Machine-learning estimates

Ga2 Se5 (Pnnm, no. 58) | ML-r²SCAN+rVV10 | electron effective mass m* 0.35 m0
film of Hf3Si2 on Ge (100) | ML-r2SCAN | interface energy E_int 0.77 J/m2
Cu alloyed with Sc (T = 500 K) | ML-r2SCAN | ΔG_seg (bulk → GB) -0.84 eV
C15H15F2NO3 (P-1), (100) surface | ML-r²SCAN+rVV10 | surface energy σ 0.12 J/m2
Rh4SbTe3 (P63/mmc) | ML-r2SCAN | plasma energy 4.15 eV
Si0.21875Ge0.78125/Si on Si0.5Ge0.5(110) | ML-HSE06 + spin-orbit coupling (remark: this method failed a lab check) | conduction-band offset (Si minus Si0.21875Ge0.78125) -0.40 eV
β-(AlxGa1−x)2O3 (x = 0.375)/β-(AlxGa1−x)2O3 (x = 0.625) on a (−201) β-Al0.75In0.25GaO3 substrate | an ML model of a dielectric-dependent hybrid + spin-orbit coupling (remark: this method failed a lab check) | valence-band offset (β-Al0.75Ga1.25O3 minus β-Al1.25Ga0.75O3) 0.17 eV
a-Ti0.8Bi0.15La0.05O1.9 | ML-r²SCAN+rVV10 (remark: a learned potential made the glass) | E-modulus 108 GPa
Ag4 Ga3 S8 Y1 (I-42d, no. 122) | ML-r2SCAN | K_0 63 GPa
Ca1 Ni6 Sn6 (Immm, no. 71), (112) surface plane | ML-r2SCAN | hydrogen adsorption energy calculated with the r²SCAN functional -0.66 eV
Au1 Ru1 Ta2 (P4/mmm, no. 123) | ML-r2SCAN | predicted E_g 0.00 eV
a-Nb0.73Al0.27O2.23 | ML-r²SCAN+rVV10 (remark: a learned potential made the glass) | E-modulus 77 GPa